formula; space group; case; functional; γ_surf [J/m2]
MgZr2Fe6Ge2; P-4m2, tetragonal; (1 0 1) face; ML-GGA-PBEsol; 2.1